Estimates, from a fitted model

material=Pb5S1.84Se0.16I6, property=ML-estimated band gap energy, value=1.69 eV
The ML-estimated band gap of AlO8RbRh4 is on the order of 1.60 eV.